To the reader: each result here is what a machine-learned model estimates the named functional would give, not a calculation or measurement. Some random noise has been added.

Going by ML-DFT-r2SCAN, the interfacial segregation energy for the CaGe2 (CaSi2 type)/Si (111) interface with tellurium substituting for Si (remark: an idealized interface) should be -1.5 eV.
Evaluating the work of separation (relaxed separated slabs minus the joined interface, per unit area, with the impurity on its preferred side) for LiNbO3 (11-20) coated with Pb (001), with 8.6e14 hydrogen atoms per square centimetre at the boundary (remark: not checked against measurements) with ML-DFT-r2SCAN gives about 0.05 J/m^2.
Within ML-DFT-HSE06, the E_b for neutral defects (positive if bound) for F on O's site next to interstitial W in Cu2O (Pn-3m) comes to 2.3 eV.
Within ML-DFT-HSE06, the binding energy (positive if they attract) (between neutral defects) for a Ti substitutional on Hf adjacent to a Sb substitutional on O in HfSiO4 (I41/amd) comes to about 1.2 eV.
Evaluating the segregation energy for the B_i defect at the interface that Si (111) forms with Yb (remark: an idealized interface) with ML-DFT-r2SCAN gives about -3.3 eV.
Q: What is the ML-DFT-HSE06 binding energy (neutral defects, energy released on pairing) for the S_i–Ti_Sn complex in α-SnO? A: about 2.3 eV.
Q: What is the ML-r2SCAN+rVV10 relaxed work of adhesion for Re (0001) bonded to Hf-terminated SrHfO3 (010) with a sheet density of 3.0e14 aluminum atoms per cm² in between (remark: this method failed a lab check: a work of adhesion's change between two substrates)? A: 1.7 J/m^2.
Evaluating the E$_{bind}$ (energy cost of separating the pair) for neutral defects for H on Si's site next to interstitial Hf in zinc-blende SiGe (F-43m, an ordered alloy) with ML-DFT-HSE06 gives 2.74 eV.
Next is a vacancy of Te next to Sr on Cd's site in zinc-blende CdTe (F-43m), where ML-DFT-HSE06 puts the E_b (neutral pair from neutral constituents, energy cost of separating the pair) at 0.7 eV.
The total complex binding energy (summed formation energies of the neutral constituents minus that of the neutral cluster) obtained with ML-DFT-HSE06 for a vacancy whose nearest neighbours include two Te and one Mg in diamond-cubic Ge (Fd-3m) is 6.5 eV.
Note on the (Na_Si–Cr_Ge) defect complex in zincblende GeSi (ordered mixed crystal): binding energy (neutral defects, positive means attraction) with ML-DFT-HSE06 is 1.89 eV.
Note that the ML-DFT-HSE06 binding energy for neutral defects (positive means attraction) for scandium on the titanium site next to cobalt in an interstitial position (Sc_Ti–Coᵢ) in rutile (TiO₂) is 3.37 eV.
ML-DFT-HSE06 complex binding energy (neutral pair from neutral constituents, energy released on pairing) for the V_B–O_As center in zinc-blende AsB: 2.6 eV.
With the ML-DFT-r2SCAN functional, the film-substrate work of separation (including relaxation, with the impurity remaining on the surface where it is more stable) for Ni (001) on LiTaO3 (11-20) with 7.4e14 oxygen atoms per square centimetre between them (remark: not checked against measurements) works out to about 0.9 J/m^2.
Note that the ML-r2SCAN+rVV10 work of separation (relaxed, with the impurity staying on whichever surface gives the lower energy) for Pt (001) in contact with Re-terminated ReB2 (0001) across an interface containing oxygen at a dose of 6.9e14 cm^-2 (remark: this method has passed no lab check, and failed one on pairs that react) is about 2.16 J/m^2.
As for the CaO/Si (100) heterointerface hosting interstitial hafnium (remark: an idealized interface; a learned potential made the glass), the interface segregation energy (lowest-energy interface site minus semiconductor bulk site) with ML-DFT-r2SCAN comes out at -4.6 eV.
